Surrogate-model predictions

crystal & symmetry & case & functional & remark & result \\
\hline
Si2N2O & Cmc21 & As on O's site next to Ge on Si's site & surrogate DFT-HSE06 & shallow levels aren't counted & (−1/−3) defect level above the top of the valence band 5.8 eV \\
theta-aluminum oxide & - & Al_{i}-Ta_{Al} associate & ML-estimated DFT-HSE06 & shallow levels aren't counted & (0/−1) defect level above the top of the valence band 5.98 eV \\
HfZrO4 (HZO) & Pc, No. 7 & Sr_{Zr}-La_{Hf} associate, ordered alloy & estimated DFT-HSE06 & - & binding energy for neutral pair from neutral constituents (isolated defects minus complex) 0.38 eV \\
cubic yttria & - & P_{O}-F_{O} associate & ML-estimated DFT-HSE06 & - & binding energy for F_{O}^-1 + P_{O}^-1 → (F_{O}–P_{O})^-2 (isolated defects minus complex) 0.2 eV \\
InGaZnO4 (IGZO) & P2/m, No. 10 & V_{Zn}-As_{Ga} associate, ordered alloy & surrogate DFT-HSE06 & - & binding energy for As_{Ga}^+2 + V_{Zn}^-1 → (As_{Ga}–V_{Zn})^+1 (isolated defects minus complex) 1.17 eV \\
h-BN & P63/mmc & Sc on B's site next to interstitial vanadium (V, which isn't a vacancy) & surrogate DFT-HSE06 & shallow levels aren't counted & (0/−1) defect level above the top of the valence band 4.93 eV \\
rutile SnO2 & P42/mnm & Se on O's site next to interstitial vanadium (V, which isn't a vacancy) & estimated DFT-HSE06 & - & binding energy for Se_{O}^0 + vanadium_{i}^+3 → (Se_{O}–vanadium_{i})^+3 (isolated defects minus complex) 0.29 eV \\
MgO (magnesium oxide) & Fm-3m, No. 225 & Li_{i}-Be_{i} associate & ML-DFT-HSE06 & - & binding energy for neutral pair from neutral constituents (isolated defects minus complex) 0.48 eV \\
bixbyite indium(III) oxide & - & Ga_{In}-Cl_{O} associate & ML-predicted DFT-HSE06 & - & binding energy for Cl_{O}^+1 + Ga_{In}^0 → (Cl_{O}–Ga_{In})^+1 (isolated defects minus complex) 0.41 eV \\
SiC & P63mc & Cu migration by the vacancy mechanism, 4H, on Si's site, paired with a vacancy of Si, charge +1 & ML-predicted DFT-HSE06 & - & migration barrier 4.17 eV \\
cubic gallium arsenide & - & O_{As}-Nb_{Ga} associate & ML-predicted DFT-HSE06 & shallow levels aren't counted & (+1/−1) defect level above the top of the valence band 0.97 eV \\
GaP (gallium phosphide) & F-43m, No. 216 & interstitial Si (Si_{i}) diffusion, zinc-blende, neutral & surrogate DFT-r2SCAN & - & migration barrier 0.84 eV \\
zinc-blende ZnS & F4̄3m & pair made of an aluminum atom occupying a zinc lattice site and a boron atom occupying a zinc lattice site & surrogate DFT-HSE06 & shallow levels aren't counted & (+2/0) defect level above the top of the valence band 2.7 eV \\
alpha-quartz silica & - & Na_{i}-F_{O} associate & surrogate DFT-HSE06 & shallow levels aren't counted & (0/−2) defect level above the top of the valence band 7.59 eV \\
cubic scandia & - & V_{O}-C_{O} associate & estimated DFT-HSE06 & shallow levels aren't counted & (0/−1) defect level above the top of the valence band 4.15 eV \\
Y3Al5O12 (YAG) & Ia-3d, No. 230 & interstitial C (C_{i}) diffusion, garnet, -2 charge state & ML-predicted DFT-r2SCAN & - & migration barrier 1.3 eV \\
wurtzite gallium nitride & P63mc, No. 186 & P_{N}-Na_{Ga} associate & ML-DFT-HSE06 & - & binding energy for Na_{Ga}^+1 + P_{N}^+1 → (Na_{Ga}–P_{N})^+2 (isolated defects minus complex) 2.74 eV \\
antiferrodistortive STO & - & Cr_{i}-Mn_{Sr} associate & ML-DFT-HSE06 & shallow levels aren't counted & (+4/+3) defect level below the bottom of the conduction band 2.51 eV \\
Cu2O (copper(I) oxide) & Pn-3m, No. 224 & Sc_{Cu}-N_{O} associate & surrogate DFT-HSE06 & - & binding energy for E_F at midgap (isolated defects minus complex) 1.56 eV \\
beta-gallium(III) oxide & C2/m, No. 12 & Mo_{Ga}-Lu_{Ga} associate & estimated DFT-HSE06 & - & binding energy for Lu_{Ga}^0 + Mo_{Ga}^+3 → (Lu_{Ga}–Mo_{Ga})^+3 (isolated defects minus complex) 0 eV \\
wurtzite aluminum nitride & P63mc, No. 186 & Ni_{i}-Y_{Al} associate & surrogate DFT-HSE06 & shallow levels aren't counted & (+2/+1) defect level above the top of the valence band 1.25 eV \\
HfSiO4 (hafnium silicate) & I41/amd, No. 141 & Co_{i}-Re_{Hf} associate & ML-predicted DFT-HSE06 & shallow levels aren't counted & (+5/+4) defect level above the top of the valence band 1.05 eV \\
zinc-blende SiGe & - & V_{Ge}-Bi_{Ge} associate, ordered alloy & estimated DFT-HSE06 & - & binding energy for Bi_{Ge}^+1 + V_{Ge}^-1 → (Bi_{Ge}–V_{Ge})^0 (isolated defects minus complex) 0.81 eV \\
monoclinic HfO2 & P21/c & Nb on Hf's site next to interstitial Cr & ML-DFT-HSE06 & shallow levels aren't counted & (+1/0) defect level below the bottom of the conduction band 1.94 eV \\
CuAu-I ordered InGaAs2 & P-4m2, No. 115 & Zn_{In}-Mg_{In} associate, ordered alloy & ML-DFT-HSE06 & - & binding energy for neutral pair from neutral constituents (isolated defects minus complex) -0.13 eV \\
monoclinic zirconium dioxide & P21/c, No. 14 & Na_{i}-P_{O} associate & ML-DFT-HSE06 & - & binding energy for P_{O}^-1 + Na_{i}^+1 → (P_{O}–Na_{i})^0 (isolated defects minus complex) 0.46 eV \\
2H-molybdenum disulphide & P63/mmc, No. 194 & V_{Mo}-Al_{Mo} associate & ML-DFT-HSE06 & - & binding energy for Al_{Mo}^-2 + V_{Mo}^-1 → (Al_{Mo}–V_{Mo})^-3 (isolated defects minus complex) 0.59 eV \\
BeO & P63mc & Re migration by the vacancy mechanism, wurtzite, on Be's site, paired with a vacancy of Be, charge +3 & ML-DFT-r2SCAN & - & migration barrier 2.91 eV \\
romarchite (tin monoxide) & - & F_{O}-Cu_{Sn} associate & ML-estimated DFT-HSE06 & - & binding energy for E_F at midgap (isolated defects minus complex) 0.51 eV \\
rutile germania & P42/mnm, No. 136 & Cr_{i}-S_{O} associate & surrogate DFT-HSE06 & - & binding energy for S_{O}^0 + Cr_{i}^+1 → (S_{O}–Cr_{i})^+1 (isolated defects minus complex) 0.27 eV \\
sphalerite-type cadmium telluride & - & Mo_{Cd}-In_{Cd} associate & ML-DFT-HSE06 & - & binding energy for E_F at midgap (isolated defects minus complex) 0.08 eV \\
diamond (carbon) & - & Li_{C}-Be_{C} associate & ML-DFT-HSE06 & - & binding energy for neutral pair from neutral constituents (isolated defects minus complex) 5.87 eV \\